LiGaTe<sub>2</sub> [Pna2<sub>1</sub>, No. 33] was studied in ML-r2SCAN, where its high-frequency dielectric constant equals 6.51.
Within ML-HSE06, on the structure from r²SCAN, BeCdZn<sub>2</sub>P<sub>4</sub> [P2<sub>1</sub>, No. 4] is found to have an ε<sub>∞</sub> (HSE06) of 11.4.
Within ML-r2SCAN, TlO2 [C2/c] is found to have an ε<sub>elec</sub> from r2SCAN of 7.24.
Within ML-r2SCAN, K<sub>2</sub>AlTlGa<sub>2</sub>S<sub>6</sub> [R3m, No. 160] is found to have an ε<sub>elec</sub> from r2SCAN of 4.64.
Ba<sub>2</sub>Hg(BO<sub>3</sub>)<sub>2</sub> [Aea2, No. 41] was studied in ML-r2SCAN, where its ε<sub>elec</sub> from r2SCAN equals 3.18.
CsAgCu2S2 [C2/m] was studied in ML-r2SCAN, where its ε<sub>elec</sub> from r2SCAN equals 4.65.
Within ML-HSE06, CaSnV<sub>2</sub>O<sub>8</sub> [C2/c, No. 15] is found to have a high-frequency dielectric constant of 3.53.
Within ML-HSE06, Mg<sub>3</sub>Ga<sub>2</sub>Ag<sub>4</sub>Pb<sub>2</sub>O<sub>10</sub> [C2/c, No. 15] is found to have a high-frequency dielectric constant of 5.22.